Output of a DFT surrogate for real and hypothetical materials (not simulated directly)

## junction between Cd0.75Mg0.25Te and CdTe (substrate: CdTe(001))
ML-HSE06 + spin-orbit coupling results
remark: this method failed a lab check
hole barrier from the first layer into the second: -0.15 eV